Estimates, from a fitted model

# ML-estimated melting point T_m [K]; ML-estimated formation enthalpy [eV/at.]; ML-estimated shear modulus [GPa]
BaIn4Se7 (space group Pc) | 1246, -0.95, 15.9
LuPt | 2404, -1.18, 43.0
Br$_{3}$Cl$_{10}$GdSb$_{2}$ | 455, -1.20, 5.6
Hf$_{2}$Zn (space group I4/mmm) | 1737, -0.21, 57
AsOCl$_{3}$ (space group Pnma) | 285, -0.82, 5.6
Cs$_{2}$SI$_{6}$ | 738, -0.74, 6.1
V2Ni4O9 | 1687, -1.82, 65
BaIn$_{4}$ | 965, -0.40, 19.4
BaCaF$_{4}$ | 1454, -4.23, 31.0
Y$_{2}$Sb$_{9}$Pb$_{6}$Os$_{6}$ | 1476, -0.21, 47.5
Ca$_{2}$MoSe$_{3}$F$_{4}$ | 1034, -2.43, 16.5
Ca2Eu2O5 | 2202, -3.37, 58
Cs$_{3}$EuSiS$_{5}$ | 1237, -1.60, 10.4
Cd$_{0.7}$Sr$_{0.3}$F$_{2}$ | 1368, -2.96, 29.3
Gd$_{0.98}$Ce$_{0.02}$S$_{1.007}$O$_{0.015}$ | 2559, -2.31, 49.0
Zr$_{26}$Ir$_{8}$Sn$_{9}$ | 2041, -0.77, 63
GdNiZr$_{2}$ (space group Cmcm) | 1335, -0.27, 28.4
Ag$_{2}$ZnCl$_{4}$ | 545, -0.98, 5.7
BaPbBr$_{2}$F$_{8}$ | 617, -2.12, 10.4
FeBrO$_{4}$ | 748, -0.53, 22.4
DyBe | 1471, -0.11, 39.2
PF$_{3}$ (phosphorus trifluoride) | 184, -2.43, 3.73
Ba$_{2}$TaFeP$_{3}$ | 1625, -1.02, 31.6
PrSc2 | 1372, -0.11, 22.9
Cs$_{2}$SbS$_{6}$Pd$_{3}$ | 988, -0.71, 9.9
Al$_{31}$Mo$_{6}$ | 1587, -0.24, 98
Br$_{0.97}$Cd$_{0.03}$ | 309, -0.18, 4.17
Lu5Fe3O12 | 2132, -3.06, 70
CaSn2Pt2 | 1463, -0.81, 22.9
NaMgBH6 | 734, -0.24, 17.3
GaAs$_{5}$Te$_{6}$ | 714, -0.13, 21.3
Na$_{6}$Sc$_{4}$O$_{9}$ (space group P-1) | 1849, -2.93, 58